Surrogate-model predictions

Calculations on FeNi3(111) [Pm-3m] with a SrHg(111) [Pm-3m] overlayer with ML-r2SCAN+rVV10 yield a W_sep of 2.19 J/m2.
With ML-r2SCAN+rVV10, we obtain for PbTiO3(210) [P4mm] with a BaZrO3(110) [Pm-3m] overlayer a W_sep of 2.03 J/m2.
Calculations on Mg(0001) on Ta-ended TaN(0001) (tungsten carbide structure) with ML-r2SCAN+rVV10 (remark: this method has passed no lab check, and failed one on pairs that react) yield a W_sep of 2.94 J/m2.
With ML-r2SCAN+rVV10, we obtain for Pm-3m TbHg(100) on Pnma Sr2Sn(100) (remark: this method failed a lab check: work of separation) a W_sep of 1.36 J/m2.
With ML-r2SCAN+rVV10, we obtain for CuGaS2(103) [I-42d] with a PrHg(110) [Pm-3m] overlayer (remark: this method failed a lab check: work of separation) a W_sep of 1.98 J/m2.
With ML-r2SCAN+rVV10, we obtain for BaS(100) [Fm-3m] with a CuAu3(100) [Pm-3m] overlayer (remark: this method failed a lab check: work of separation) a W_sep of 1.02 J/m2.
Calculations on P63/mmc Ho(10-10) on I4/mmm Ba3In2O6(001) with ML-r2SCAN+rVV10 (remark: this method failed a lab check: work of separation) yield a W_sep of 2.19 J/m2.
With ML-r2SCAN+rVV10, we obtain for Ca3SiO(100) [Pnma] with a CuAu3(110) [Pm-3m] overlayer (remark: this method failed a lab check: work of separation) a W_sep of 2.47 J/m2.
With ML-r2SCAN+rVV10, we obtain for I4/mmm Bi2O2Se(101) on R-3m Bi2Te3(0001) a W_sep of 0.32 J/m2.
Calculations on Ge(111) [Fd-3m] with a MgB2(10-10) [P6/mmm] overlayer with ML-r2SCAN+rVV10 (remark: this method failed a lab check: work of separation) yield a W_sep of 2.21 J/m2.
With ML-r2SCAN+rVV10, we obtain for Pm-3m Ti3InN(100) on F-43m InSb(100) (remark: this method failed a lab check: work of separation) a W_sep of 2.11 J/m2.
With ML-r2SCAN+rVV10, we obtain for Ru(0001) bonded to CaTiO3(100) (remark: this method failed a lab check: a work of adhesion's change between two substrates) a W_sep of 1.2 J/m2.
With ML-r2SCAN+rVV10, we obtain for NdMg2(111) [Fd-3m] with a Ta2N(0001) [P-31m] overlayer a W_sep of 3.24 J/m2.
Calculations on BaO(100) [Fm-3m] with a PtGe(001) [Pnma] overlayer with ML-r2SCAN+rVV10 (remark: this method failed a lab check: work of separation) yield a W_sep of 1 J/m2.
Calculations on Nb3Sn(110) [Pm-3n] with a PdCu3(110) [Pm-3m] overlayer with ML-r2SCAN+rVV10 yield a W_sep of 4.4 J/m2.
Calculations on SiGe(110) [F-43m] with a HfRu(111) [Pm-3m] overlayer with ML-r2SCAN+rVV10 (remark: this method failed a lab check: work of separation) yield a W_sep of 3.85 J/m2.
Calculations on NdSb(100) [Fm-3m] with a Zr2Ni(211) [I4/mcm] overlayer with ML-r2SCAN+rVV10 yield a W_sep of 2.1 J/m2.
With ML-r2SCAN+rVV10, we obtain for BaAu2P4(011) [Fddd] with an InGaO3(0001) [P6_3/mmc] overlayer a W_sep of 1.27 J/m2.
With ML-r2SCAN+rVV10, we obtain for VFeSb(110) [F-43m] with a NaCl(100) [Fm-3m] overlayer a W_sep of 0.42 J/m2.
Calculations on Fm-3m La(111) on Pmmn Cu3Sn(001) with ML-r2SCAN+rVV10 yield a W_sep of 2.32 J/m2.
With ML-r2SCAN+rVV10, we obtain for Al(001) bonded to Ta3N5(110) (remark: this method failed its lab check) a W_sep of 1.38 J/m2.
With ML-r2SCAN+rVV10, we obtain for TaO2(100) [P4_2/mnm] with a Nb5Ge3(110) [I4/mcm] overlayer a W_sep of 2.2 J/m2.
Calculations on BaGeF6(11-20) [R-3m] with an Ag3Sn(001) [Pmmn] overlayer with ML-r2SCAN+rVV10 (remark: this method failed a lab check: work of separation) yield a W_sep of 0.34 J/m2.
With ML-r2SCAN+rVV10, we obtain for Pd3Sn(111) [Pm-3m] with a SrMg(100) [Pm-3m] overlayer a W_sep of 2.23 J/m2.
Calculations on TiSb2(101) [I4/mcm] with a La2BiO2(103) [I4/mmm] overlayer with ML-r2SCAN+rVV10 yield a W_sep of 1.13 J/m2.
Calculations on Cmcm Pd3S(001) on P21/m HfSe3(001) with ML-r2SCAN+rVV10 (remark: this method failed a lab check: work of separation) yield a W_sep of 1.37 J/m2.
With ML-r2SCAN+rVV10, we obtain for Zr5Si3(10-10) [P6_3/mcm] with an Al(100) [Fm-3m] overlayer a W_sep of 3.49 J/m2.
With ML-r2SCAN+rVV10, we obtain for ErAs(100) [Fm-3m] with a Co2Al9(001) [P2_1/c] overlayer a W_sep of 1.76 J/m2.
With ML-r2SCAN+rVV10, we obtain for P4/mmm MnAl(001) on P42/mmc PtS(110) (remark: this method failed a lab check: work of separation) a W_sep of 3.07 J/m2.
Calculations on ZnSe2(110) [Pa-3] with a CoGa3(001) [P4_2/mnm] overlayer with ML-r2SCAN+rVV10 (remark: this method failed a lab check: work of separation) yield a W_sep of 1.92 J/m2.
With ML-r2SCAN+rVV10, we obtain for Co(0001) on RuB2(110) (ruthenium diboride structure) (remark: this method has passed no lab check, and failed one on pairs that react) a W_sep of 4.06 J/m2.
With ML-r2SCAN+rVV10, we obtain for Nb5B6(010) [Cmmm] with a Cu(111) [Fm-3m] overlayer a W_sep of 3.79 J/m2.